1. Ba2As2S6 (P21/c), at 300 K: ML-r²SCAN+rVV10 isotopically pure lattice thermal conductivity 1.14 W/(m K)
2. Pr4GaAgGe6Te10Se4 (No. 2), T/K = 300: ML-DFT (r2SCAN) isotopically pure lattice thermal conductivity 0.56 W/(m K)
3. Cu3VS4 (No. 215): ML-DFT (r2SCAN) mean lattice thermal conductivity with one isotope of each element at 300 K by the Boltzmann equation in r2SCAN 9.2 W/(m K)
4. AgIn2AsSe2 (No. 119), T/K = 300: ML-r²SCAN+rVV10 isotopically pure lattice thermal conductivity 1.26 W/(m K)
5. HgZnBr4 (No. 88): ML-DFT (r2SCAN) mean lattice thermal conductivity with one isotope of each element at 300 K by the Boltzmann equation in r2SCAN 0.35 W/(m K)
6. BaAg2TiS4 (No. 23), temperature: 300: ML-r²SCAN+rVV10 mean lattice thermal conductivity with one isotope of each element at 300 K by the Boltzmann equation in r2SCAN 0.71 W/(m K)
7. KGdZn3Hg9Po2S12 (No. 225), T/K = 300: ML-r²SCAN+rVV10 isotopically pure lattice thermal conductivity 0.54 W/(m K)
8. YTiNbO6 (No. 163), T/K = 300: ML-DFT (r2SCAN) isotopically pure lattice thermal conductivity 4.5 W/(m K)
9. BiGaAl2S6 (C2/c), at 300 K: ML-r²SCAN+rVV10 isotopically pure lattice thermal conductivity 1.18 W/(m K)
10. SrAlSnS4 (No. 2), temperature: 300: ML-r²SCAN+rVV10 mean lattice thermal conductivity with one isotope of each element at 300 K by the Boltzmann equation in r2SCAN 1.24 W/(m K)
11. WAsS (No. 166), temperature: 300: ML-r²SCAN+rVV10 mean lattice thermal conductivity with one isotope of each element at 300 K by the Boltzmann equation in r2SCAN 43 W/(m K)
12. Ca3La2Y4O12 (No. 195), T/K = 300: ML-DFT (r2SCAN) isotopically pure lattice thermal conductivity 2.09 W/(m K)
13. Nd3GaO6 (No. 36): ML-DFT (r2SCAN) mean lattice thermal conductivity with one isotope of each element at 300 K by the Boltzmann equation in r2SCAN 4.9 W/(m K)
14. Al2GeSe (I-42d), at 300 K: ML-DFT (r2SCAN) isotopically pure lattice thermal conductivity 24.0 W/(m K)
15. SbAs3S6 (No. 198), temperature: 300: ML-DFT (r2SCAN) mean lattice thermal conductivity with one isotope of each element at 300 K by the Boltzmann equation in r2SCAN 0.38 W/(m K)
16. LaAl3Te6 (No. 23): ML-r²SCAN+rVV10 mean lattice thermal conductivity with one isotope of each element at 300 K by the Boltzmann equation in r2SCAN 1.29 W/(m K)
17. CaSnCl6 (R-3), temperature: 300: ML-DFT (r2SCAN) mean lattice thermal conductivity with one isotope of each element at 300 K by the Boltzmann equation in r2SCAN 1.14 W/(m K)
18. magnesium tin nitride (MgSnN2) (No. 122), temperature: 300: ML-r²SCAN+rVV10 mean lattice thermal conductivity with one isotope of each element at 300 K by the Boltzmann equation in r2SCAN 58 W/(m K)
19. CuBi3Au2O6 (No. 69), T/K = 300: ML-DFT (r2SCAN) isotopically pure lattice thermal conductivity 2.45 W/(m K)
20. CuGaGeAs4 (No. 82), T/K = 300: ML-r²SCAN+rVV10 isotopically pure lattice thermal conductivity 13.8 W/(m K)
21. Ta29AsN50 (Cm): ML-r²SCAN+rVV10 mean lattice thermal conductivity with one isotope of each element at 300 K by the Boltzmann equation in r2SCAN 9.2 W/(m K)
22. Sr3Al2N4 (No. 15): ML-DFT (r2SCAN) mean lattice thermal conductivity with one isotope of each element at 300 K by the Boltzmann equation in r2SCAN 4.5 W/(m K)
23. LaBi2TaO7 (Imma), at 300 K: ML-DFT (r2SCAN) isotopically pure lattice thermal conductivity 1.36 W/(m K)
24. K2Sc2NpS6 (No. 4): ML-DFT (r2SCAN) mean lattice thermal conductivity with one isotope of each element at 300 K by the Boltzmann equation in r2SCAN 1.92 W/(m K)